Formula, Space group, Case, Theory, Remark, Result
Cu3Au(111)–NaTaO3(010) interface, -, -, ML-r2SCAN+rVV10, this method failed a lab check, reversible work per unit area to separate the interface into two free surfaces 0.61 J/m2
GaAs0.8125Sb0.1875/In0.75Ga0.25P on In0.25Ga0.75As(001), -, -, ML-HSE06 + spin-orbit coupling, this method failed a lab check, conduction-band edge of the second layer above that of the first layer 0.05 eV
ZrTe2 contact to monolayer ZrS3, -, -, ML-r2SCAN+rVV10, -, work of adhesion W_adh for rigid separation 0.27 J/m2
Y5Th5Sn2Ge2Bi2, I4/mcm, -, ML-r2SCAN, -, shear modulus 38.1 GPa
Na8CeO6, R-3, "Ce migration by the vacancy mechanism, charge: 2, path: the easiest", ML-r2SCAN on a learned potential's paths, -, activation energy for migration 2.72 eV
Sc5InGa3, P63/mcm, -, ML-r2SCAN, -, heat of formation -0.59 eV atom⁻¹
Al8I4Br4O7, Cmm2, -, ML-HSE06, -, estimated band-gap energy 3.71 eV
amorphous 87TiO2·13Y2O3, -, -, ML-r2SCAN+rVV10, a learned potential made the glass, density ρ 4.29 g/cm3
F-43m DyNiSb(110) on R-3m Sr2NI(0001), -, -, ML-r2SCAN+rVV10, this method failed a lab check, work per unit area to separate the interface into two free surfaces 0.51 J/m2
Zr2CrFe3(001), Pm, -, ML-r2SCAN, -, work function 3.65 eV
Ag2Te, P43212, "neutral Ag monovacancy (VAg), Ag-rich chemical potentials", ML-r2SCAN, -, formation energy 0.27 eV
KNaMgAl2ZnS6, C2221, -, ML-r2SCAN, -, high-frequency dielectric constant ε_∞ 3.99
Be2SiGeN4(0001), P-6m2, from the bulk band edges, ML-HSE06, -, ionisation energy 5.94 eV
Ba2PdGe(11-20), R3m, -, an ML model of the study of adsorption in HSE06 (starting from r2SCAN's structures), -, ΔE_ads(CO) at the HSE06 level -1.20 eV
CsAgPS3, C2/m, "cesium–phosphorus anti-site defect pair, charge: 0", ML-r2SCAN+rVV10, -, antisite pair formation energy (nearby sites) 4.39 eV
Ca3Ag2Cu7, P21/m, -, ML-r2SCAN, -, estimated band-gap energy 0.00 eV
Y4IrZn3(111), P4/mmm, -, ML-r2SCAN, -, surface energy σ 1.27 J/m2
BaSrSeS, R3m, -, ML-r2SCAN+rVV10, -, conduction-band effective mass 0.44 m₀
ScAsO3, Pnma, -, ML-PBE0, without LO-TO splitting, highest optical phonon frequency at Γ 713 cm^-1
amorphous 83SiO2·11.7Al2O3·5.3Y2O3, -, -, ML-r2SCAN+rVV10, a learned potential made the glass, density ρ 2.61 g/cm3
ScB3O6, P63/mmc, -, ML-HSE06, -, static k value 6.20
Hf(0001) [P63/mmc]/AlSb(110) [F-43m] interface, -, -, ML-r2SCAN+rVV10, this method failed a lab check, work per unit area to separate the interface into two free surfaces 2.28 J/m2
amorphous Hf97Sr3 oxide, -, -, ML-r2SCAN with HSE06's shift, a learned potential made the glass; this method failed a lab check, estimated E_g (Tauc) 5.47 eV
ZrRu4Ge12, Im-3, -, ML-r2SCAN, -, intraband plasma frequency 2.32 eV